Learned estimates of DFT results for real and hypothetical materials (not first-principles results)

amorphous Fe58Ni18B16Zr8 | ML-r2SCAN meta-GGA (remark: a learned potential made the glass; the modulus is about 15% above a fully relaxed glass's) | modulus of elasticity: 147 GPa